Surrogate-model predictions

* Amm2 BaTiO3(100)/Pnma Sb2Se3(101) stack: ML-predicted r2SCAN+rVV10 work of separation 0.49 J/m²
* P43212 Cu2S(100)/F-43m AlP(110) stack: ML-predicted r2SCAN+rVV10 work of separation 0.92 J/m²
* Fm-3m Cu(110) on I4/mmm Sr4P2O(001): ML-predicted r2SCAN+rVV10 (remark: this method failed a lab check: work of separation) work of separation 1.54 J/m²
* Pm-3m HoMg(110)/Fm-3m ScS(100) stack: ML-predicted r2SCAN+rVV10 work of separation 1.37 J/m²
* Pm-3m LaSn3(110)/P42/mnm ZnF2(110) stack: ML-predicted r2SCAN+rVV10 (remark: this method failed a lab check: work of separation) work of separation 1.27 J/m²
* P63/mmc Ho(10-11)/Pnma MoGe2(001) stack: ML-predicted r2SCAN+rVV10 work of separation 3.61 J/m²
* Sr(111) on tugarinovite-structured WO2(111): ML-predicted r2SCAN+rVV10 (remark: this method has passed no lab check, and failed one on pairs that react) work of separation 1.8 J/m²
* Pnma IrSi(010)/Cmcm NiB(010) stack: ML-predicted r2SCAN+rVV10 work of separation 3.02 J/m²
* Pbcn Mo2C(101) on Cccm SrGa2Te4(010): ML-predicted r2SCAN+rVV10 (remark: this method failed a lab check: work of separation) work of separation 1.58 J/m²
* P6/mmm HfB2(11-20)/Fm-3m ThN(100) stack: ML-predicted r2SCAN+rVV10 work of separation 3.1 J/m²
* R-3m AgScO2(0001)/P-3m1 HfS2(0001) stack: ML-predicted r2SCAN+rVV10 work of separation 0.97 J/m²
* R-3m YOF(0001)/I41/a CaZnF4(101) stack: ML-predicted r2SCAN+rVV10 work of separation 0.67 J/m²